In place of calculations or measurements, all entries below give a machine-learned model's estimate of what the named method would yield. Some random noise has been added.

For anti-rutile-type Ti2N(111) covered first with H at an areal density of 6.2 nm^-2 and then with Cu(111) (remark: not checked against measurements), the relaxed separation work expected from ML-r2SCAN is about 1.59 J/m2.
The relaxed work of separation (cost per unit area of detaching the film, with the impurity on the more favourable face) for CuAu(101) bonded to MoO2(-101) (tugarinovite structure) with Cl at 12.9 atoms per nm² in between (remark: this method has passed no lab check, and failed one on pairs that react), according to ML-r2SCAN+rVV10, is about 1.6 J/m².
System: the NiAl(110)/anti-CdI2-type Ta2C(01-12) interface after the addition of 4.4e14 atoms/cm² of P (remark: not checked against measurements); functional: ML-r2SCAN; impurity-modified work of separation: 1.7 J/m2.
As for a layer of W(110) on a substrate of SiO2(101) (α-cristobalite structure) with 1.3e15 atoms/cm² of H sandwiched between them (remark: not checked against measurements), the film-substrate work of separation (including relaxation, with the impurity remaining on the surface where it is more stable) with ML-r2SCAN comes out at 0.1 J/m².
Estimated work of separation (relaxed, with the impurity staying on whichever surface gives the lower energy) for FeB-type TiB(101) covered first with Cl at a coverage of 0.89 ML and then with Ta(110) (remark: this method has passed no lab check, and failed one on pairs that react) (ML-r2SCAN+rVV10): about 1.5 J/m2.
We report the ML-r2SCAN relaxed work of separation (cost per unit area of detaching the film, with the impurity on the more favourable face) for the Sb(0001)/ruthenium diboride-type RuB2(110) interface after the addition of F at 2.3 atoms per nm² (remark: not checked against measurements) as 0.58 J/m2.
ML-r2SCAN film-substrate work of separation (including relaxation, with the impurity remaining on the surface where it is more stable) for Ta(110) deposited over 2/3 ML of Cr on Ni2Si(100) (Co2Si structure) (remark: not checked against measurements): 4.14 J/m².
At the ML-r2SCAN level, the relaxed work of adhesion for an interface holding P at a coverage of 0.25 ML between CuAu(101) and rock salt-type TaC(001) (remark: not checked against measurements) is 0.8 J/m2.
